Estimated by a model fitted to DFT

Formula & Symmetry & Case & Method & Remark & E(-2/-4) − E_VBM [eV] \\
\hline
InGaZnO4 & P2/m & Ga vacancy beside Na in place of one Ga atom, an ordered alloy & surrogate HSE06 & shallow levels aren't counted & 2.5 \\